Approximate values: calculated results with some random noise added.

As for substitutional Te on the As site at the In0.25Ga0.75As/GaAs(001) interface (incorporated dose: 1.56x10^14 at/cm2), the E_rel (As site, GaAs atomic layer 2, main interface site = 0) with approximate HSE06 comes out at about -0.01 eV.
With approximate HSE06, the (+1/-1) transition level below the conduction band for the complex formed by interstitial Li and Sr incorporated on the Hf sublattice in monoclinic HfO2 (remark: the host may rearrange around Sr_Hf–Li_i(+1)) is 4.41 eV.
In the case of the complex formed by a Zr vacancy and W incorporated on the Hf sublattice in HfZrO4 (Pc, compositionally ordered alloy) (remark: some electrons of W_Hf–v_Zr(-7) may be the host's own; W_Hf–v_Zr(-7) may not be converged; a level of W_Hf–v_Zr may be missing), the (-4/-7) transition level above the valence band from approximate HSE06 is about 4.7 eV.
Modelling diffusion of interstitial F in monoclinic HfO2 (P21/c, singly negative) with approximate HSE06, one finds that the E_m in the (1 0 0) plane is about 1.33 eV.
The short answer is that the approximate r2SCAN unrelaxed work of adhesion for SiO2 with a CuZr overlayer (remark: a learned potential made the glass) is 2.06 J m⁻².
Evaluating the rigid work of separation for a Ti(0001) contact to WSSe monolayer (S side down) (remark: the sheet didn't stay whole) with approximate r2SCAN+rVV10 gives about 2.06 J m⁻².
If you need the activation energy of the diffusion coefficient for V_Nb-mediated In_Nb diffusion in bcc Nb (Im-3m), approximate r2SCAN gives about 3.29 eV.
For the complex formed by a Sn vacancy and Ta incorporated on the Sn sublattice in rutile SnO2 (P42/mnm) (remark: Ta_Sn–v_Sn can rearrange into a lower defect; v_Sn(-4) may not be converged; v_Sn can rearrange into a lower defect), we find the approximate HSE06 association energy (Fermi energy at the conduction band edge, energy cost of separating the pair) to be about 3.0 eV.
This section concerns P-4m2 CdZnTe2(100) [zincblende (110)] on Pnma SnSe(100), whose ideal work of separation in approximate r2SCAN+rVV10 is 0.54 J m⁻².
Result for Si/Si0.65625Ge0.34375 on Si(001), approximate HSE06 + SOC level, conduction band offset E_c(second layer) − E_c(first layer): 0.3 eV.
Applied to diffusion of interstitial Fe in zircon-type ZrSiO4 (I41/amd, triply positive, unpaired electrons: 5), approximate r2SCAN gives the migration barrier along [0 0 1] as about 0.1 eV.
For Al on Hf's site next to C on O's site in HfZrO4 (Pc, an ordered alloy), the metastable (+2/+1) double donor level below the conduction band expected from approximate HSE06 is about 2.01 eV.
For a Zn0.4375Cd0.125Mg0.4375S0.125Se0.8125Te0.0625/MgSe heterostructure on a (001) InP substrate, the conduction band offset E_c(second layer) − E_c(first layer) expected from approximate HSE06 + SOC is about 0.32 eV.
The predicted metastable (+1/0) donor level above the valence band for the complex formed by a Se vacancy and Li incorporated on the Zn sublattice in sphalerite ZnSe, using approximate HSE06, is about 1.9 eV.
For Ga on Zr's site next to Ge on Zr's site in monoclinic ZrO2 (P21/c), the approximate HSE06 association energy (neutral pair from neutral constituents, energy cost of separating the pair) is about 0.28 eV.
In the approximate r2SCAN+rVV10 with HSE06 band edges description of a film of orthorhombic NbB(010) on cubic SiGe(110) (remark: this method failed a lab check: a barrier's change between two metals on one substrate), the Schottky barrier Φ_n is 0.8 eV.
At the approximate HSE06 level, the energy on the substitutional site in the first atomic layer of Ge relative to the main interface site for the Ge/Si(111) heterostructure with an interfacial Ge or Si atom replaced by In (incorporated dose: 1.95x10^14 at/cm2) is about 0.11 eV.
For a system consisting of the HfSe3/phosphorene vdW heterojunction (remark: this method failed a lab check: barrier for holes), the approximate r2SCAN+rVV10 with HSE06 band edges valence band offset E_v(bottom layer) − E_v(top layer) is about 0.1 eV.
